## FeNiAg2O6 (R-3m), neutral O monovacancy, oxygen chemical potential at its upper limit
ML-r2SCAN results
formation energy: 0.5 eV

## SrC6 (Pm-3m), neutral C monovacancy, carbon chemical potential at its upper limit
ML-r2SCAN results
formation energy: 1.8 eV

## ScCrN2 (P63/mmc), neutral Sc monovacancy, scandium chemical potential at its upper limit
ML-r2SCAN results
formation energy: 6.3 eV

## YPd2O4 (C2/c), neutral Y monovacancy, yttrium chemical potential at its upper limit
ML-r2SCAN results
formation energy: 11.5 eV

## NbRhIrIn (I-4m2), neutral Ir monovacancy, iridium chemical potential at its upper limit
ML-r2SCAN results
formation energy: 2.1 eV

## C16H11NOS2 (P-1), neutral O monovacancy, oxygen chemical potential at its upper limit
ML-r²SCAN+rVV10 results
formation energy: 3.0 eV

## LaCIn3 (I-4m2), neutral C monovacancy, carbon chemical potential at its upper limit
ML-r2SCAN results
formation energy: -0.2 eV

## Na3AlNi2Sb2O10 (P212121), neutral Sb monovacancy, antimony chemical potential at its upper limit
ML-r2SCAN results
formation energy: 9.0 eV